# Machine-learning estimates for materials that may not exist (not calculations)

Na3Ce2WN6 (C2/m) | ML-r2SCAN shifted to the HSE06 gap | estimated E_onset − E_g 0.113 eV
SrCd3Ti4O12 (Im-3) | ML-r2SCAN shifted to the HSE06 gap | estimated E_onset − E_g 0.194 eV
tetragonal K2TeI4 (I4/mmm) | ML-r2SCAN+rVV10 shifted to the HSE06 gap | estimated E_onset − E_g 0.549 eV
trigonal Sr2ScMnN4 (P3) | ML-r2SCAN shifted to the HSE06 gap | estimated E_onset − E_g 0.105 eV